Machine-learning estimates, not calculations

silicon, migration of the Se_Si–V_Si pair, charge state +2 / ML-estimated r2SCAN / migration barrier 1.95 eV
hexagonal silicon carbide (P6_3mc, #186), interstitial N (N_i) diffusion, 4H, charge state +1 / surrogate HSE06 / migration barrier 2.62 eV
trigonal germania (P3_121, #152), interstitial Mn (Mn_i) diffusion, α-quartz, charge state +3 / ML-HSE06 / migration barrier 0.35 eV
orthorhombic disilicon dinitride oxide (Cmc2_1, #36), interstitial Ru (Ru_i) diffusion, orthorhombic, charge state +2 / ML-HSE06 / migration barrier 0.82 eV
cubic YAG (Ia-3d, #230), interstitial Br (Br_i) diffusion, garnet, charge state +1 / ML-r2SCAN / migration barrier 1.06 eV
monoclinic gallium(III) oxide (C2/m, #12), interstitial W (W_i) diffusion, β-phase, charge state +4 / estimated r2SCAN / migration barrier 1.31 eV
BeO (P63mc), Cu migration by the interstitial mechanism, wurtzite, charge +2 / surrogate HSE06 / migration barrier 0.83 eV
AlAs (F-43m), P migration by the interstitial mechanism, zinc-blende, charge +3 / estimated r2SCAN / migration barrier 1.24 eV
aluminum nitride, interstitial Ti (Ti_i) diffusion, charge state 0 / ML-r2SCAN / migration barrier 2.1 eV
TaC (Fm-3m, no. 225), C-vacancy-assisted migration of C-site Mn, rock-salt / ML-predicted r2SCAN / migration barrier 4.31 eV
SnO2 (P42/mnm), N migration by the interstitial mechanism, rutile, charge -3 / ML-r2SCAN / migration barrier 1.39 eV
gallium nitride, interstitial S (S_i) diffusion, charge state -2 / ML-estimated r2SCAN / migration barrier 1.24 eV
CaF2 (Fm-3m), Nb migration by the vacancy mechanism, fluorite-type, on Ca's site, paired with a vacancy of Ca, charge +1 / ML-r2SCAN / migration barrier 3.08 eV
rhombohedral aluminum oxide (R-3c, #167), interstitial Zn (Zn_i) diffusion, corundum, charge state 0 / ML-predicted HSE06 / migration barrier 1.43 eV
gallium phosphide, interstitial Ge (Ge_i) diffusion, charge state 0 / estimated r2SCAN / migration barrier 0.81 eV
monoclinic hafnia (P2_1/c, #14), interstitial Pd (Pd_i) diffusion, monoclinic, charge state +2 / ML-r2SCAN / migration barrier 3.66 eV
zinc selenide, migration of the S_Se–V_Se pair, charge state +2 / ML-predicted r2SCAN / migration barrier 1.51 eV
Y2O3 (Ia-3), B migration by the vacancy mechanism, bixbyite, on Y's site, paired with a vacancy of Y, charge -3 / surrogate r2SCAN / migration barrier 2.17 eV
tetragonal zirconium silicate (I4_1/amd, #141), interstitial Ni (Ni_i) diffusion, zircon-type, charge state +1 / ML-estimated r2SCAN / migration barrier 0.38 eV
tetragonal STO (I4/mcm, #140), interstitial Se (Se_i) diffusion, tetragonal, charge state 0 / estimated HSE06 / migration barrier 1.21 eV
magnesium oxide, interstitial Au (Au_i) diffusion, charge state +3 / ML-HSE06 / migration barrier 1.86 eV
ZrO2 (P42/nmc), I migration by the vacancy mechanism, tetragonal, on O's site, paired with a vacancy of O, charge -1 / surrogate r2SCAN / migration barrier 3.11 eV
hexagonal tungsten disulfide (P6_3/mmc, #194), interstitial Sn (Sn_i) diffusion, bulk 2H, charge state 0 / surrogate r2SCAN / migration barrier 1.12 eV
zinc telluride, interstitial La (La_i) diffusion, charge state +3 / ML-predicted r2SCAN / migration barrier 1.25 eV
trigonal lanthana (P-3m1, #164), interstitial Cl (Cl_i) diffusion, hexagonal, charge state +1 / estimated HSE06 / migration barrier 1.4 eV
C (Fd-3m), Cr migration by the interstitial mechanism, diamond-cubic, charge 0 / surrogate r2SCAN / migration barrier 2.79 eV
silver, vacancy-mediated vanadium diffusion on the Ag sublattice / estimated r2SCAN / migration barrier 0.63 eV
cadmium telluride, interstitial He (He_i) diffusion, charge state 0 / estimated r2SCAN / migration barrier 0.56 eV
YF3 (Pnma), N migration by the vacancy mechanism, orthorhombic, on F's site, paired with a vacancy of F, charge -1 / ML-predicted r2SCAN / migration barrier 0.87 eV
trigonal silica (P3_221, #154), interstitial C (C_i) diffusion, α-quartz, charge state +2 / ML-estimated HSE06 / migration barrier 1.95 eV
cubic titanium carbide (Fm-3m, #225), migration of the Ag_C–V_C pair, rock-salt / estimated r2SCAN / migration barrier 4.7 eV
InP (F-43m), Al migration by the interstitial mechanism, zinc-blende, charge +1 / ML-HSE06 / migration barrier 1.26 eV